Within ML-DFT-r2SCAN, HfGe3C [#109] is found to have an imaginary part of the dielectric constant due to interband transitions at 1.25 eV of 27.4. LaNiBi2 [P4/nmm] was studied in ML-r²SCAN+rVV10, where its imaginary part of the dielectric constant due to interband transitions at 1.25 eV equals 15.7. ZrMg4Ir5 [P4/mmm] was studied in ML-DFT-r2SCAN, where its imaginary part of the dielectric constant due to interband transitions at 1.25 eV equals 13.1. Within ML-DFT-r2SCAN, intermetallic Ti3Ni4Al [#123] is found to have an imaginary part of the dielectric constant due to interband transitions at 1.25 eV of 15.3. intermetallic Pt2IrGa [#139] was studied in ML-DFT-r2SCAN, where its imaginary part of the dielectric constant due to interband transitions at 1.25 eV equals 37.5. Within ML-DFT-r2SCAN, niobium cadmium silicide (Nb6CdSi) [#210] is found to have an imaginary part of the dielectric constant due to interband transitions at 1.25 eV of 41.3. MgSc6TaIn5Rh2 [I-4m2] was studied in ML-DFT-r2SCAN, where its imaginary part of the dielectric constant due to interband transitions at 1.25 eV equals 32.0. intermetallic Ir4Pt [#71] was studied in ML-DFT-r2SCAN, where its imaginary part of the dielectric constant due to interband transitions at 1.25 eV equals 46.6.